Rough figures, taken from calculations and perturbed at random.

Property: binding energy (Fermi energy at the valence band edge, > 0 is attractive); system: zinc on a lattice site complexed with nitrogen on a lattice site in diamond cubic Si; approximate HSE value: about 1.68 eV.
Checked the approximate r²SCAN binding energy (C(Al)[1+] + Mg(Al)[0] → (C(Al)-Mg(Al))[1+], > 0 is attractive) for a magnesium dopant on an aluminum site complexed with a carbon dopant on an aluminum site in sapphire (Al2O3) and got about 1.31 eV.
Here the binding energy (Fermi energy at the valence band edge, > 0 is attractive) for a vacancy on the cadmium sublattice complexed with a fluorine dopant on a tellurium site in zinc-blende CdTe is given by approximate HSE as 0.5 eV.
This section concerns a vacancy on the gallium sublattice complexed with a hafnium dopant on a gallium site in monoclinic Ga2O3 (remark: Hf_Ga–v_Ga can rearrange into a lower defect; v_Ga can rearrange into a lower defect), whose binding energy (Hf(Ga)[1+] + V(Ga)[1-] → (Hf(Ga)-V(Ga))[0], > 0 is attractive) in approximate PBE0 is 0.81 eV.
The binding energy (Fermi energy at mid-gap, > 0 is attractive) that approximate HSE assigns to Al on C's site next to a vacancy of C in C (Fd-3m) is 6.5 eV.
The approximate r²SCAN binding energy (C(N)[1-] + Mn(Ga)[1-] → (C(N)-Mn(Ga))[2-], > 0 is attractive) for a manganese dopant on a gallium site complexed with a carbon dopant on a nitrogen site in hexagonal GaN is about -1.19 eV.
With the approximate HSE functional, the binding energy (Fermi energy at mid-gap, > 0 is attractive) for a chlorine dopant on a tellurium site complexed with a chlorine dopant on a tellurium site in sphalerite ZnTe works out to -0.58 eV.
The approximate HSE number for the binding energy (Re(W)[0] + V(W)[3-] → (Re(W)-V(W))[3-], > 0 is attractive) of a vacancy on the tungsten sublattice complexed with a rhenium dopant on a tungsten site in 2H-WS2 (remark: Re_W–v_W(-3) may not be converged; the donor level of Re_W is probably too deep; v_W(-3) may not be converged) is about 1.2 eV.
We report the approximate PBE0 binding energy (Cl(O)[1+] + F(O)[1-] → (Cl(O)-F(O))[0], > 0 is attractive) for a fluorine dopant on an oxygen site complexed with a chlorine dopant on an oxygen site in sapphire (Al2O3) as 1.2 eV.
Our approximate HSE estimate of the binding energy (Fermi energy at the conduction band edge, > 0 is attractive) for a vacancy on the silicon sublattice complexed with a germanium dopant on a silicon site in 4H-SiC (No. 186) (remark: Ge_Si–v_Si can rearrange into a lower defect; v_Si(-4) may not be converged; v_Si can rearrange into a lower defect) is about -0.3 eV.
For F on O's site next to Sr on Hf's site in HfZrO4 (Pc, an ordered alloy), the binding energy (Fermi energy at the conduction band edge, > 0 is attractive) at the approximate HSE level of theory is about 0.27 eV.
Approximate HSE | a sodium dopant on a copper site complexed with a chlorine dopant on an oxygen site in cuprite (Cu2O) | binding energy (Cl(O)[1+] + Na(Cu)[0] → (Cl(O)-Na(Cu))[1+], > 0 is attractive) | 0.31 eV
